Within ML-r2SCAN+rVV10, the GaSe(0001) [P6₃/mmc]/SiO₂(101̄1) [P3₂21] interface, lattice match 2 (remark: this method failed a lab check) is found to have a work of separation of 0.6 J/m².
Au₁₄Rh₃Cu₂₈Zn₃ [No. 10] was studied in ML-DFT-r2SCAN, where its plasma frequency equals 5.0 eV.
Within ML-DFT-r2SCAN, a neutral N monovacancy (V_N) in CTaN₃ [No. 161] (N-rich growth conditions) is found to have a formation energy of 2.4 eV.
the Ag(111)–NaCl(001) (rock salt type) interface was studied in ML-r2SCAN+rVV10 (remark: this method failed a lab check), where its work of separation equals 0.4 J/m².
the In₀.₂₅Ga₀.₇₅As₀.₈₁₂₅Sb₀.₁₈₇₅/In₀.₈₁₂₅Ga₀.₁₈₇₅As₀.₀₆₂₅P₀.₉₃₇₅ heterojunction, (110) orientation, at the in-plane lattice constant of InP was studied in ML-HSE06 with spin–orbit coupling (remark: this method failed a lab check), where its electron barrier from the first layer into the second equals 0.2 eV.
A Si dopant on a P site (Si_P) in AsP₅ [No. 8] was studied in ML-r2SCAN+rVV10 with HSE06 band edges (remark: further charges may be stable), where its transition level above valence band (0/-1) equals 0.0 eV.
Within ML-r2SCAN+rVV10 with HSE06 band edges, a SnF₄(001) [I4/mmm]/RuSi(100) [P2₁3] stack is found to have a valence offset (film less substrate) of -5.2 eV.
Mn₂Bi₃O₇ [No. 4] was studied in ML-r2SCAN+U, where its hole mass equals 5 m_e.
PtSi on GaN(0001) was studied in ML-r2SCAN with HSE06 band edges (remark: this method failed a lab check), where its electron barrier equals 1.1 eV.
Within ML-DFT-HSE06, VAlTlF₆ [No. 74] is found to have an electronic permittivity of 2.4.
Within ML-r2SCAN+U, Sr2FeCrO5 [P1] is found to have a mean linear thermal expansion at 300 K of 11 ppm/K.
the (011̄2) Mo₆SmS₈ surface [No. 148] was studied in ML-DFT-r2SCAN, where its work function equals 5.1 eV.
Within ML-DFT-r2SCAN, ZnS(110) with a ScGe overlayer is found to have an interface energy of -1.1 J/m².
Within ML-r2SCAN+rVV10 with HSE06 band edges, La(0001) [P6₃/mmc] on a MoO₃(100) [Pnma] substrate (remark: this method failed a lab check) is found to have an electron barrier of 0.2 eV.
Within ML-DFT-HSE06, the (0 1 0) SnBa₂S₄ surface [No. 40] (from the bulk band edges) is found to have an ionization energy of 5.1 eV.
Within an ML model of the study of adsorption in HSE06 (starting from r2SCAN's structures), the (100) surface of Pr2VO4(NbO4) [I-4m2] is found to have an adsorption energy of OH by HSE06 of 2.3 eV.
amorphous Al32Hf29Si28La11 oxide was studied in ML-r2SCAN with HSE06's shift (remark: a learned potential made the glass; this method failed a lab check), where its predicted Tauc gap equals 6.1 eV.
Within ML-DFT-r2SCAN, the crystalline NbTiN₂–SiO₂ interface (remark: a learned potential made the glass) is found to have a unrelaxed work of separation of 0.8 J/m².
Within ML-DFT-PBEsol, the (001) surface of YGaCu3Ni8Mo3 [Pm] is found to have a work function of 4.2 eV.
Within ML-DFT-PBEsol, the (1 1 1) MoZr surface [No. 62] is found to have a work function of 3.7 eV.
Within ML-r2SCAN+rVV10, the (0 2 1) CdBa₂SbP surface [No. 36] is found to have an ionization energy of 3.0 eV.
V4Si3Ge2Mo18W [I4/mcm] was studied in ML-DFT (LDA), where its bulk modulus equals 275 GPa.
the (0 0 1) C₅H₄ surface [No. 1] was studied in ML-r2SCAN+rVV10, where its ionization energy equals 4.5 eV.
Within ML-r2SCAN+rVV10, bilayer CaHI (remark: this method failed a lab check) is found to have a work of separation of 0.23 J/m².